Estimates for ideal, clean interfaces

At the ML-r2SCAN+rVV10 level, MgF2(100) with a Mo2C(010) overlayer (remark: this method failed a lab check: work of separation) shows a W_sep of 1.1 J/m^2.
At the ML-r2SCAN+rVV10 level, BaNbO3(100) with an Y3Ge5(001) overlayer shows a W_sep of 1.9 J/m^2.
According to ML-r2SCAN+rVV10, Mo3Ga(110) with a Ti3InN(100) overlayer has a W_sep of 4 J/m^2.
At the ML-r2SCAN+rVV10 level, KGa3(112) with a TiRe(100) overlayer (remark: this method failed a lab check: work of separation) shows a W_sep of 3.1 J/m^2.
According to ML-r2SCAN+rVV10, Pm-3m LaPd3(110) on P63/mmc WSe2(0001) (remark: this method failed a lab check: work of separation) has a W_sep of 1.2 J/m^2.
At the ML-r2SCAN+rVV10 level, ZrRu(100) with a Nb5Te4(100) overlayer shows a W_sep of 2.2 J/m^2.
According to ML-r2SCAN+rVV10, Ag(100) with an IrO2(100) overlayer has a W_sep of 1.5 J/m^2.
According to ML-r2SCAN+rVV10, Im-3m Mo(110) on P21/m Ir4Si5(001) has a W_sep of 4.1 J/m^2.
At the ML-r2SCAN+rVV10 level, ThRh3(100) with a CuAl(11-2) overlayer shows a W_sep of 5.2 J/m^2.
According to ML-r2SCAN+rVV10, K2Se(111) with a BaPdS2(110) overlayer has a W_sep of 0.4 J/m^2.
At the ML-r2SCAN+rVV10 level, Na(110) bonded to anti-rutile-type Ti2N(101) (remark: this method has passed no lab check, and failed one on pairs that react) shows a W_sep of 1.1 J/m^2.
At the ML-r2SCAN+rVV10 level, Pm-3m RuAl(110) on P6/mmm AlB2(0001) shows a W_sep of 4.6 J/m^2.
At the ML-r2SCAN+rVV10 level, Fm-3m TiN(100) on Fm-3m SnF3(100) (remark: this method failed a lab check: work of separation) shows a W_sep of 1 J/m^2.
According to ML-r2SCAN+rVV10, W(110) bonded to scheelite-type BaWO4(101) (remark: this method failed a lab check: a work of adhesion's change between two substrates) has a W_sep of 0.6 J/m^2.
At the ML-r2SCAN+rVV10 level, Fm-3m HoTe(100) on P63/mmc Ru2B3(10-11) shows a W_sep of 2.3 J/m^2.
At the ML-r2SCAN+rVV10 level, LiPb(10-11) with a RuAl(111) overlayer shows a W_sep of 2.9 J/m^2.